{"formula": "MgV2F12", "sg": "P21", "xc": "ML-r2SCAN+U and HSE06", "total (electronic + ionic) dielectric constant": 5.5}
{"formula": "Ga4GeO8(20-1) with a Rb2O(110) overlayer", "xc": "ML-r2SCAN+rVV10", "remark": "this method failed a lab check", "work of separation [J/m2]": 0.9}